Machine-learning estimates, not calculations

Crystal & Symmetry & System & Theory & Result \\
\hline
rutile GeO2 & P42/mnm & Sc on Ge's site next to interstitial K & ML-estimated hybrid DFT (HSE06) & binding energy (positive if they attract) (Fermi level at the conduction band's bottom) 0.6 eV \\
m-HfO2 & - & Va_Hf–Va_Hf complex & surrogate hybrid DFT (HSE06) & binding energy (positive if they attract) (v_Hf(0) + v_Hf(0) → v_Hf–v_Hf(0)) 1.13 eV \\
w-AlN & - & I_N–Ge_Al complex & surrogate hybrid DFT (HSE06) & binding energy (positive if they attract) (Ge_Al(+1) + I_N(+2) → Ge_Al–I_N(+3)) -1.26 eV \\
C & Fd-3m & O_i–Be_i complex & estimated hybrid DFT (HSE06) & binding energy (positive if they attract) (Be_i(+1) + O_i(-2) → Be_i–O_i(-1)) 4.11 eV \\
ordered Hf0.5Zr0.5O2 & Pc & Re_Hf–Na_Zr complex, an ordered alloy & estimated hybrid DFT (HSE06) & binding energy (positive if they attract) (Fermi level at the conduction band's bottom) -1.28 eV \\
tetragonal rutile SnO2 & - & O_i–Be_Sn complex & ML-estimated hybrid DFT (HSE06) & binding energy (positive if they attract) (Be_Sn(-2) + O_i(0) → Be_Sn–O_i(-2)) 0.8 eV \\
3C-SiC & F-43m & Ba on C's site next to F on Si's site & ML-hybrid DFT (HSE06) & binding energy (positive if they attract) (Ba_C(0) + F_Si(+1) → Ba_C–F_Si(+1)) 4.11 eV \\
alpha-quartz SiO2 & - & O_i–C_O complex & surrogate hybrid DFT (HSE06) & binding energy (positive if they attract) (C_O(-2) + O_i(-2) → C_O–O_i(-4)) -2.24 eV \\